Predictions of a model fitted to DFT (not first-principles results)

ML-DFT (r2SCAN) run on TiVW₁₄ in Cmmm finished: plasma frequency = 6.19 eV
ML-r2SCAN, quasi-harmonic to first order run on MnNNb in P4/nmm finished: mean linear thermal expansion at 300 K by r2SCAN = 7.6 10⁻⁶/K
ML-r2SCAN+U run on HgO₈V₃ in Iba2, V/Hg site exchange, charge: 0 finished: energy to exchange two nearby atoms = 1.41 eV
ML-r2SCANh run on C₁₆Ga₁₅Re in I4̄3m finished: estimated band gap = 0.84 eV
ML-DFT (r2SCAN) run on Au₆Ca₃Mg₁₀Zn₃ in Cm, (021) surface plane finished: work function = 3.43 eV
ML-DFT (r2SCAN) run on a-Mg₀.₄₄Al₀.₃₁Si₀.₂₅O₁.₄₀₅ (remark: a learned potential made the glass) finished: formation energy = -2.98 eV/atom
ML-DFT (r2SCAN) run on C₂F₅N₄Sb₂Tl in P2₁/c finished: hole mass = 2.52 m_e
ML-hybrid DFT (HSE06) run on a-As₀.₁₃Sb₀.₁₈Te₀.₆₉ (remark: a learned potential made the glass) finished: estimated gap without tail states = 1.14 eV
ML-DFT (r2SCAN) run on BMg₃N₃ in P4/mmm, (110) surface plane, from the bulk band edges finished: ionization potential = 3.40 eV
ML-r2SCAN+rVV10 run on rhombohedral Ga₂O₃(101̄1) on an orthorhombic Ta₅B₆(010) substrate (remark: this method failed a lab check) finished: work of separation = 2.97 J/m²
ML-hybrid DFT (HSE06) run on BaCo₂Nb₂O₈ in I4₁/acd finished: estimated band gap = 4.16 eV
ML-HSE06+D3 run on K₃S₄SnTl in P4̄3n finished: estimated band gap = 3.28 eV
ML-DFT (r2SCAN) run on amorphous SiO2/HfO2 with an oxide layer of 50% Li and 50% Mo (remark: a learned potential made the glass; this method failed a lab check; the HfO2 is largely crystalline) finished: threshold shift = -0.761 V
ML-r2SCAN+rVV10 with HSE06 band edges run on TiO₂(112) [I4₁/amd] with a hexagonal ZnO(101̄0) overlayer, lattice match 2 finished: valence offset (film less substrate) = 0.82 eV
ML-DFT (r2SCAN) run on La₇N₈Y in Cm, neutral La vacancy defect, La-rich finished: defect formation energy = 6.67 eV
ML-r2SCAN+rVV10 run on HfS₄Te in C2/m, (201) surface plane, from the bulk band edges finished: ionization potential = 5.87 eV